# Predictions of a model fitted to DFT (not calculations)

Formula; Symmetry; Case; Functional; Remark; Result
Bi₂Pb₃Se₆; R-3m, no. 166; -; ML-r2SCAN+rVV10; -; isotopically pure average lattice thermal conductivity at 300 K (r2SCAN, BTE) 1.06 W/m·K
La₂Ni₃–CdZnTe₂(001) interface; -; -; ML-r2SCAN with HSE06 band edges; this method failed a lab check; Schottky barrier height for electrons 0.08 eV
BeNiFe₂Sc₄; R-3m, no. 166; (10-11)-oriented surface; ML-r2SCAN; -; γ_surf 1.61 J/m^2
Na₃H₂I; P-3m1, no. 164; (01-13)-oriented surface; ML-r2SCAN+rVV10; -; γ_surf 0.32 J/m^2
Pt₂Ni₆Fe₃La₇; R-3m, no. 166; -; ML-r2SCAN; -; bulk modulus K 78 GPa
Sn3GeS4; R3m; -; ML-r2SCAN+rVV10; -; isotopically pure average lattice thermal conductivity at 300 K (r2SCAN, BTE) 1.82 W/m·K
amorphous Al57Ta22Si21 oxide; -; -; an ML model of a learned potential; -; dens. 3.97 g cm⁻³
P6₃/mmc Tm(0001)/Cmc2₁ Si₂N₂O(110) interface; -; -; ML-r2SCAN+rVV10 with HSE06 band edges; "this method failed a lab check; 4f levels left out"; Schottky barrier height for electrons 2.90 eV
Ge6TcN4; I4/mmm; -; ML-r2SCAN; -; ρ(300 K) 43.6 μΩ-cm
a-SiO₂/a-HfO₂ (oxide layer: 75% In + 25% Ga); -; -; ML-r2SCAN; "a learned potential made the glass; this method failed a lab check; the HfO2 is largely crystalline"; ΔVt -0.109 V
Pt₄Er₄Na₅O₁₆F; I-4, no. 82; -; ML-r2SCAN; -; modulus of elasticity in shear 58 GPa
monolayer α-In2Se3 (octahedral In down) on Pb(111); -; -; ML-r2SCAN+rVV10 with HSE06 band edges; this method failed a lab check; Schottky barrier height for electrons -0.53 eV